Within ML-r2SCAN + SOC, Cd(BF$_{4}$)$_{2}$ in No. 12 is found to have a spin-splitting coefficient α$_{CB}$ of 0.0000 eV Å. Within ML-r²SCAN, Hf$_{2}$Zr$_{5}$B$_{4}$N$_{4}$ in No. 156 is found to have a v$_{F}$,rms of 5.72 ×10⁵ m/s. Rb$_{2}$Tl$_{2}$PbO$_{6}$ in No. 12 was studied in ML-r²SCAN, where its Young modulus equals 71 GPa. Within ML-r2SCAN+U shifted to the HSE06 gap, Ca$_{2}$GaMoO$_{6}$ in No. 14 is found to have an energy at which direct absorption first reaches 1 per micrometre of 1.80 eV. Within ML-r2SCAN shifted to the HSE06 gap, NaAl$_{11}$O$_{17}$ (sodium beta-alumina) in No. 63 is found to have an energy at which direct absorption first reaches 10 per micrometre of 8.07 eV. KLiNdAsO5 in P4/nmm was studied in ML-r²SCAN, where its sub-bandgap reflectance equals 0.077. Within ML-r²SCAN, FeNiSi$_{4}$ in No. 141 is found to have a lightness in the CIE L*a*b* color space of 67.9. Sr$_{4}$AuAg$_{2}$ in No. 59 was studied in ML-r²SCAN, where its R at λ = 550 nm equals 65.7 %. LaGaC in No. 63 was studied in ML-r²SCAN, where its magnetic moment equals 0.000 μ_B/atom. R-3m RbTbS2(10-14) on Pn-3m SiC2N4(110) was studied in ML-r2SCAN+rVV10, where its shortest nearest-neighbor distance across the interface equals 2.20 Å. Er6Po2SO6 in C2/c was studied in ML-r²SCAN, where its electron polaron binding energy E$_{p}$ equals 99 meV. Within ML-r2SCAN and r2SCAN+rVV10, CsZnScS3 in Pnma is found to have a linear birefringence of 0.297. Within ML-r²SCAN, La$_{2}$MgCu in No. 38 is found to have an ε$_{2}$^inter(1 eV) of 42.0. Within ML-r²SCAN, Zr$_{4}$VNi$_{4}$Te$_{4}$ in No. 87 is found to have an average speed of sound of 3.02 km s⁻¹. Within ML-r²SCAN, BaMn$_{4}$N$_{5}$ in No. 123 is found to have a magnetic moment of 0.000 μ_B/atom. SrAuSn$_{2}$ in No. 11 was studied in ML-r²SCAN, where its v$_{F}$,rms equals 7.73 ×10⁵ m/s.